Calculated results with some random noise added

crystal & space group & system & functional & remark & result \\
\hline
HfO2 & Pca21 & complex of Si substituting for Hf and Sc substituting for Hf at nearest-neighbour separation & approximate HSE06 & - & E_C − ε(0/-1) 5.5 eV \\
4H-SiC & - & As at a Si site paired with a missing Si atom & approximate HSE06 & As_Si–v_Si can rearrange into a lower defect & transition level above valence band (-1/-2) 2.13 eV \\
HfZrO4 & Pc & Y_Hf-Y_Zr pair, an ordered alloy & approximate HSE06 & - & binding energy in the neutral charge state 0.41 eV \\
quartz (SiO2) & P3221 & nearest-neighbor pair of a sodium atom at an interstitial site and nitrogen on the oxygen site & approximate HSE06 & - & binding energy (attraction positive) for N_O(0) + Na_i(+1) → N_O–Na_i(+1) 0.13 eV \\